ML estimates for real and hypothetical materials (not calculations):

We ran ML-r2SCAN+rVV10 on AcBi2K3S6 in C2/m, No. 12 and found that its hole mass is 1.85 m_e. We ran ML-HSE06 with spin–orbit coupling on In0.25Al0.6875Ga0.0625P/AlP on GaAs(001) (remark: this method failed a lab check) and found that its electron barrier from the first layer into the second is -0.26 eV.